Surrogate-model predictions

[ML-predicted r2SCAN+rVV10] film of niobium(100) on magnesium selenide (100) (remark: this method failed a lab check: work of separation): W_sep = 1.73 J m-2
[ML-predicted r2SCAN+rVV10] film of Pd7Se4(110) on hafnium(0001): W_sep = 4.2 J m-2
[ML-predicted r2SCAN+rVV10] Pnma GeSe(100) on R-3m Bi2Te3(0001): W_sep = 0.34 J m-2
[ML-predicted r2SCAN+rVV10] gold(001)/ruthenium diboride-type osmium diboride (210) (remark: this method has passed no lab check, and failed one on pairs that react): W_sep = 2.52 J m-2
[ML-predicted r2SCAN+rVV10] film of neodymium disulfide (100) on tungsten diselenide (0001): W_sep = 0.38 J m-2
[ML-predicted r2SCAN+rVV10] P21/m Ir4Si5(001) on F-43m SiC(110) (remark: this method failed a lab check: work of separation): W_sep = 3.2 J m-2
[ML-predicted r2SCAN+rVV10] film of nickel monoaluminide (110) on Ta3Al2C(110): W_sep = 3.55 J m-2
[ML-predicted r2SCAN+rVV10] film of BaNbO3(100) on zirconium monosulfide (001): W_sep = 0.99 J m-2
[ML-predicted r2SCAN+rVV10] film of CuAu(110) on tungsten ditelluride (001): W_sep = 0.96 J m-2
[ML-predicted r2SCAN+rVV10] film of copper monotelluride (001) on strontium yttrium oxide (101) (remark: this method failed a lab check: work of separation): W_sep = 0.29 J m-2
[ML-predicted r2SCAN+rVV10] film of erbium(0001) on strontium sulfide (100) (remark: this method failed a lab check: work of separation): W_sep = 0.96 J m-2
[ML-predicted r2SCAN+rVV10] chromium(110)/spinel-type zinc aluminate (001) (remark: this method failed a lab check: a work of adhesion's change between two substrates): W_sep = 1.58 J m-2
[ML-predicted r2SCAN+rVV10] Ti(0001) on B-ended VB2(0001) (aluminium diboride structure) (remark: this method has passed no lab check, and failed one on pairs that react): W_sep = 8.08 J m-2
[ML-predicted r2SCAN+rVV10] film of ScNi2(100) on lutetium orthovanadate (110) (remark: this method failed a lab check: work of separation): W_sep = 2.47 J m-2
[ML-predicted r2SCAN+rVV10] film of magnesium bromide (0001) on cubic gallium nitride (110): W_sep = 0.3 J m-2
[ML-predicted r2SCAN+rVV10] film of hafnium monosilicide (110) on nickel disilicide (110): W_sep = 2.55 J m-2